Predictions of a model fitted to DFT.

Calculations on MoNiIr₂ (No. 139) with ML-r²SCAN yield an optical reflectivity R at 650 nm of 61.2 %.

Calculations on Y₂Ni₃Ge (No. 166) with ML-r²SCAN yield an optical reflectivity R at 650 nm of 56.6 %.

With ML-r²SCAN, we obtain for BaMg₁₄In₁₅Sb (No. 166) an optical reflectivity R at 650 nm of 79.9 %.

Calculations on HfZrInC (No. 160) with ML-r²SCAN yield an optical reflectivity R at 650 nm of 49.9 %.

With ML-r²SCAN, we obtain for AcZn₃ (No. 123) an optical reflectivity R at 650 nm of 65.8 %.

Calculations on Pd₂MgAl₂ (No. 130) with ML-r²SCAN yield an optical reflectivity R at 650 nm of 60.2 %.

Calculations on Mg5TaRu2 (P63/m) with ML-r²SCAN yield an optical reflectivity R at 650 nm of 56.4 %.

With ML-r²SCAN, we obtain for Ba3NbZr2N6 (C2/m) an optical reflectivity R at 650 nm of 21.0 %.

With ML-r²SCAN, we obtain for Hf2Mn3Ni (R-3m) an optical reflectivity R at 650 nm of 58.5 %.

Calculations on Ba₈GaTe₃Mo₃Pd (No. 65) with ML-r2SCAN+rVV10 yield an optical reflectivity R at 650 nm of 37.1 %.

Calculations on Al₂Cu₃NiW₈Se₂₀ (No. 131) with ML-r²SCAN yield an optical reflectivity R at 650 nm of 33.0 %.

Calculations on LiPdPtIn₂ (No. 129) with ML-r²SCAN yield an optical reflectivity R at 650 nm of 72.4 %.